In0.25Ga0.75As0.1875Sb0.8125/MgTe0.5Se0.5 interface grown on InP(110) by ML-HSE06 with spin–orbit coupling (remark: this method failed a lab check) -> conduction band offset ΔE_c (positive if lower in In0.25Ga0.75As0.1875Sb0.8125) 0.49 eV
GaAs0.625Sb0.375/Zn0.3125Mg0.6875Se0.0625Te0.9375 on GaP(001) by ML-HSE06 with spin–orbit coupling (remark: this method failed a lab check) -> conduction band offset ΔE_c (positive if lower in GaAs0.625Sb0.375) -0.03 eV
Ge0.53125Si0.46875/Si0.59375Ge0.3125Sn0.09375 interface grown on Si0.75Ge0.25(001) by ML-HSE06 with spin–orbit coupling (remark: this method failed a lab check) -> conduction band offset ΔE_c (positive if lower in Si0.46875Ge0.53125) -0.11 eV
Hg0.1875Zn0.8125Se/In0.4375Ga0.5625As0.3125P0.6875 on GaAs(001) by ML-HSE06 with spin–orbit coupling (remark: this method failed a lab check) -> conduction band offset ΔE_c (positive if lower in Hg0.1875Zn0.8125Se) 0.27 eV
CdTe0.6875Se0.3125/Mg0.4375Hg0.5625Te interface grown on CdSe0.6875Te0.3125(110) by ML-HSE06 with spin–orbit coupling (remark: this method failed a lab check) -> conduction band offset ΔE_c (positive if lower in CdSe0.3125Te0.6875) 0.06 eV
Ga0.875Al0.125As/AlP0.75As0.25 interface grown on GaAs(001) by ML-HSE06 with spin–orbit coupling (remark: this method failed a lab check) -> conduction band offset ΔE_c (positive if lower in Al0.125Ga0.875As) -0.32 eV
GaSb0.0625P0.9375/Al0.25In0.75As interface grown on GaAs(001) by ML-HSE06 with spin–orbit coupling (remark: this method failed a lab check) -> conduction band offset ΔE_c (positive if lower in GaP0.9375Sb0.0625) -0.32 eV
Mg0.5Hg0.5Se/Ga0.875In0.125Sb interface grown on ZnTe(001) by ML-HSE06 with spin–orbit coupling (remark: this method failed a lab check) -> conduction band offset ΔE_c (positive if lower in Hg0.5Mg0.5Se) 0.60 eV
Zn0.4375Cd0.3125Mg0.25S0.125Te0.875/GaSb0.875As0.125 interface grown on GaSb(110) by ML-HSE06 with spin–orbit coupling (remark: this method failed a lab check) -> conduction band offset ΔE_c (positive if lower in Zn0.4375Cd0.3125Mg0.25S0.125Te0.875) -0.49 eV
In0.0625Al0.9375As0.3125P0.6875/Ga0.0625Al0.9375P interface grown on GaAs0.5P0.5(001) by ML-HSE06 with spin–orbit coupling (remark: this method failed a lab check) -> conduction band offset ΔE_c (positive if lower in In0.0625Al0.9375As0.3125P0.6875) -0.14 eV
Al0.6875Ga0.3125As0.375P0.625/In0.125Ga0.875P on GaP(001) by ML-HSE06 with spin–orbit coupling (remark: this method failed a lab check) -> conduction band offset ΔE_c (positive if lower in Al0.6875Ga0.3125As0.375P0.625) 0.36 eV
In0.625Ga0.375As/In0.375Al0.625As0.9375P0.0625 on InP(110) by ML-HSE06 with spin–orbit coupling (remark: this method failed a lab check) -> conduction band offset ΔE_c (positive if lower in In0.625Ga0.375As) 0.68 eV
Ga0.5625Al0.4375As/Sn0.125Ge0.875 interface grown on AlP0.625Sb0.375(001) by ML-HSE06 with spin–orbit coupling (remark: this method failed a lab check) -> conduction band offset ΔE_c (positive if lower in Al0.4375Ga0.5625As) -0.45 eV
GaP/Ga0.125Al0.875N interface grown on In0.25Al0.125Ga0.625N(10−10) by ML-HSE06 with spin–orbit coupling (remark: this method failed a lab check) -> conduction band offset ΔE_c (positive if lower in GaP) 0.78 eV
In0.625Al0.1875Ga0.1875As/Al0.0625Ga0.9375As0.5625Sb0.4375 interface grown on InP(001) by ML-HSE06 with spin–orbit coupling (remark: this method failed a lab check) -> conduction band offset ΔE_c (positive if lower in In0.625Al0.1875Ga0.1875As) 0.34 eV
GaP/GaP0.6875As0.3125 interface grown on GaAs(001) by ML-HSE06 with spin–orbit coupling (remark: this method failed a lab check) -> conduction band offset ΔE_c (positive if lower in GaP) 0.16 eV
InSb/In0.3125Al0.6875As0.375Sb0.625 interface grown on ZnTe(001) by ML-HSE06 with spin–orbit coupling (remark: this method failed a lab check) -> conduction band offset ΔE_c (positive if lower in InSb) 0.48 eV
InAs/AlP0.6875As0.3125 interface grown on GaAs(001) by ML-HSE06 with spin–orbit coupling (remark: this method failed a lab check) -> conduction band offset ΔE_c (positive if lower in InAs) 0.46 eV
In0.4375Ga0.5625As0.1875P0.8125/Ga0.3125Al0.6875As interface grown on GaAs0.6875Sb0.3125(001) by ML-HSE06 with spin–orbit coupling (remark: this method failed a lab check) -> conduction band offset ΔE_c (positive if lower in In0.4375Ga0.5625As0.1875P0.8125) 0.26 eV
GaAs0.125Sb0.875/In0.875Al0.125As0.75Sb0.25 on InP(001) by ML-HSE06 with spin–orbit coupling (remark: this method failed a lab check) -> conduction band offset ΔE_c (positive if lower in GaAs0.125Sb0.875) -0.69 eV
Ga0.5In0.5P/Ga0.0625Al0.9375As interface grown on InP(001) by ML-HSE06 with spin–orbit coupling (remark: this method failed a lab check) -> conduction band offset ΔE_c (positive if lower in In0.5Ga0.5P) 0.14 eV
In0.3125Ga0.6875As0.1875Sb0.8125/Ga0.75In0.25P interface grown on GaAs(001) by ML-HSE06 with spin–orbit coupling (remark: this method failed a lab check) -> conduction band offset ΔE_c (positive if lower in In0.3125Ga0.6875As0.1875Sb0.8125) 0.31 eV
Ge0.25Si0.75/Ge0.65625Si0.34375 interface grown on Ge(110) by ML-HSE06 with spin–orbit coupling (remark: this method failed a lab check) -> conduction band offset ΔE_c (positive if lower in Si0.75Ge0.25) 0.25 eV
InP/Ga0.8125In0.1875Sb interface grown on Zn0.25Cd0.75Se(001) by ML-HSE06 with spin–orbit coupling (remark: this method failed a lab check) -> conduction band offset ΔE_c (positive if lower in InP) 0.44 eV